Machine-learning estimates, not calculations

Task: estimate the surrogate r2SCAN+rVV10 result for MgAu(111) on an Os(0001) substrate.
Answer: work per unit area to separate the interface into two free surfaces 3.01 J m-2

Task: estimate the surrogate r2SCAN+rVV10 result for Ir(100) on a Ta3B2(110) substrate.
Answer: work per unit area to separate the interface into two free surfaces 6.86 J m-2

Task: estimate the surrogate r2SCAN+rVV10 result for I-42d ZnSiAs2(110) on P-4m2 InGaP2(100) [zincblende (110)].
Answer: work per unit area to separate the interface into two free surfaces 1.8 J m-2

Task: estimate the surrogate r2SCAN+rVV10 result for Ga(010) on a PbWO4(101) (scheelite structure) substrate (remark: this method failed a lab check: a work of adhesion's change between two substrates).
Answer: reversible work per unit area to separate the interface into two free surfaces 0.51 J m-2

Task: estimate the surrogate r2SCAN+rVV10 result for VTc(100) on a LaRu2(100) substrate.
Answer: work per unit area to separate the interface into two free surfaces 4.86 J m-2

Task: estimate the surrogate r2SCAN+rVV10 result for Ta5Si3(101) on an YGe(001) substrate.
Answer: work per unit area to separate the interface into two free surfaces 2.7 J m-2

Task: estimate the surrogate r2SCAN+rVV10 result for Ru(0001) on a Cu3Sn(100) substrate.
Answer: work per unit area to separate the interface into two free surfaces 4.09 J m-2

Q: What does surrogate r2SCAN+rVV10 give for ZnRh2O4(110) on an AlF3(11-20) substrate?
A: The work per unit area to separate the interface into two free surfaces is 0.79 J m-2.